Estimates, from a fitted model

# ML-estimated formation enthalpy [eV per atom]
FeS1.29O0.04 (space group C2/m) = -0.57
Hf<sub>6</sub>Ge<sub>2</sub>B<sub>3</sub> = -0.83
DyNb2 = 0.00
ordered ZnIn<sub>0.5</sub>Al<sub>0.5</sub> = -0.03
GaH<sub>3</sub> = 0.17
Na4GeO3 = -1.66
Ru<sub>3</sub>Ca<sub>2</sub>O<sub>9</sub> = -1.75
CeC = -0.47
Nd<sub>2</sub>O<sub>2</sub>Cu<sub>2</sub> = -1.90
NdNi0.05Co0.95O2.985 = -2.58
Sc<sub>7</sub>Cs<sub>2</sub> = -0.05
SbF5 = -2.26
SnH<sub>2</sub> = 0.20
SrH<sub>2</sub>P<sub>2</sub>O<sub>7</sub> (space group C2/c, monoclinic) = -2.43
Nb<sub>3.87</sub>Sb<sub>0.13</sub> = -0.05
MnF<sub>4</sub> = -2.33